ML estimates for known or invented materials (not calculations)

## Al₄CO₄ [Cmc2₁], Mg at the Al position (Mg_Al)
ML-DD-RSH-CAM results
remark: further charges may be stable
(0/+1) charge transition level above the VBM: 1.01 eV

## AsAuGe [C2], Ti at the As position (Ti_As)
ML-DD-RSH-CAM results
remark: further charges may be stable
(0/+1) charge transition level above the VBM: 0.06 eV

## monoclinic perovskite BiO₃Sc, Br at the O position (Br_O)
ML-r²SCAN with HSE06 band edges results
remark: further charges may be stable
(0/+1) charge transition level above the VBM: 3.46 eV

## Ga4GeO8 [C2/m], Si on Ga's site
ML-DD-RSH-CAM results
remark: further charges may be stable
(0/+1) charge transition level above the VBM: 5.90 eV

## BCuSe₂ [Pna2₁], Y at the Cu position (Y_Cu)
ML-HSE results
remark: further charges may be stable
(0/+1) charge transition level above the VBM: 1.42 eV

## Al₇Ga₇In₂Mg₆Te₃₂Zn₂ [R3], Mg monovacancy (V_Mg)
ML-r²SCAN+rVV10 with HSE06 band edges results
remark: further charges may be stable
(0/+1) charge transition level above the VBM: 0.23 eV

## IrO₆Sr₂Zn [I4/m], Cl at the O position (Cl_O)
ML-r²SCAN with HSE06 band edges results
remark: further charges may be stable
(0/+1) charge transition level above the VBM: 1.56 eV

## Cu₂MoSe₄ [P4̄2m], Mo monovacancy (V_Mo)
ML-r²SCAN+rVV10 with HSE06 band edges results
remark: further charges may be stable
(0/+1) charge transition level above the VBM: 0.30 eV

## HfMg4ZrO8 [P-1], Hf vacancy
ML-HSE results
remark: further charges may be stable
(0/+1) charge transition level above the VBM: 1.12 eV

## Zn3ZrS5 [Pnma], Si on S's site
ML-HSE results
remark: further charges may be stable
(0/+1) charge transition level above the VBM: 1.18 eV

## FK₅O₁₃Si₄Y₂ [P2₁/m], native F interstitial (Fᵢ)
ML-HSE results
remark: further charges may be stable
(0/+1) charge transition level above the VBM: 0.47 eV

## Cs2HgSiSe4 [Fddd], La on Hg's site
ML-r²SCAN with HSE06 band edges results
remark: further charges may be stable
(0/+1) charge transition level above the VBM: 2.14 eV

## LaO₄Ta [P2₁/c], W at the Ta position (W_Ta)
ML-HSE results
remark: further charges may be stable
(0/+1) charge transition level above the VBM: 3.76 eV

## InPS₄ [P4̄2c], S monovacancy (V_S)
ML-r²SCAN+rVV10 with HSE06 band edges results
remark: further charges may be stable
(0/+1) charge transition level above the VBM: 0.72 eV

## CaCuFS [P4/nmm], H interstitial defect (Hᵢ)
ML-r²SCAN with HSE06 band edges results
remark: further charges may be stable
(0/+1) charge transition level above the VBM: 1.25 eV

## K₄O₅W [P1̄], O monovacancy (V_O)
ML-HSE results
remark: further charges may be stable
(0/+1) charge transition level above the VBM: 3.68 eV

## BiCu₂LaO₂Se₂ [P4mm], Ni at the Cu position (Ni_Cu)
ML-HSE results
remark: further charges may be stable
(0/+1) charge transition level above the VBM: 0.66 eV

## Cd₄CuS₇Si [Cmc2₁], native S interstitial (Sᵢ)
ML-r²SCAN with HSE06 band edges results
remark: further charges may be stable
(0/+1) charge transition level above the VBM: 0.57 eV

## K3OI [Pm-3m], Ba on K's site
ML-DD-RSH-CAM results
remark: further charges may be stable
(0/+1) charge transition level above the VBM: 3.60 eV

## AlO₄W [C2/m], H interstitial defect (Hᵢ)
ML-r²SCAN with HSE06 band edges results
remark: further charges may be stable
(0/+1) charge transition level above the VBM: 1.73 eV

## HoK₃O₇Si₂ [P6₃/mcm], antisite K on the Si sublattice (K_Si)
ML-r²SCAN with HSE06 band edges results
remark: further charges may be stable; 4f levels left out
(0/+1) charge transition level above the VBM: 1.21 eV

## CaMoO₄ [I4₁/a], Cl at the O position (Cl_O)
ML-r²SCAN with HSE06 band edges results
remark: further charges may be stable
(0/+1) charge transition level above the VBM: 3.33 eV

## Mg2Si2As3P [C2], Cu on Mg's site
ML-r²SCAN with HSE06 band edges results
remark: further charges may be stable
(0/+1) charge transition level above the VBM: 0.13 eV

## CdCu₂GeS₂Te₂ [C2], H interstitial defect (Hᵢ)
ML-HSE results
remark: further charges may be stable
(0/+1) charge transition level above the VBM: 0.91 eV

## TeWO6 [Pna21], interstitial Ag
ML-HSE results
remark: further charges may be stable
(0/+1) charge transition level above the VBM: 3.33 eV

## Bi₂SeTe₂ [R3̄m], F at the Te position (F_Te)
ML-HSE results
remark: further charges may be stable
(0/+1) charge transition level above the VBM: 0.70 eV

## MgHg3Se4 [P-43m], Ag on Hg's site
ML-HSE results
remark: further charges may be stable
(0/+1) charge transition level above the VBM: 0.08 eV

## CuKS₃U [Cmcm], antisite S on the K sublattice (S_K)
ML-r²SCAN+rVV10 with HSE06 band edges results
remark: further charges may be stable
(0/+1) charge transition level above the VBM: 0.51 eV

## O₅PdSe₂ [C2/c], Li interstitial defect (Liᵢ)
ML-r²SCAN+rVV10 with HSE06 band edges results
remark: further charges may be stable
(0/+1) charge transition level above the VBM: 2.04 eV

## Hf₇Mg₂O₁₆ [R3̄], Zn at the Hf position (Zn_Hf)
ML-HSE results
remark: further charges may be stable
(0/+1) charge transition level above the VBM: 0.74 eV

## HgCd3S4 [P-43m], interstitial H
ML-HSE results
remark: further charges may be stable
(0/+1) charge transition level above the VBM: 1.66 eV

## HgTe₄Zn₃ [I4̄2m], antisite Te on the Zn sublattice (Te_Zn)
ML-HSE results
remark: further charges may be stable
(0/+1) charge transition level above the VBM: 0.42 eV